1. triclinic Rh4Cs2O7 in P-1, #2, (010) surface plane, from the bulk band edges: ML-HSE06 valence band maximum below the vacuum level 2.26 eV
2. hexagonal HfSe2 in P63/mmc, #194, (0001) surface plane, from the bulk band edges: ML-HSE06 valence band maximum below the vacuum level 6.09 eV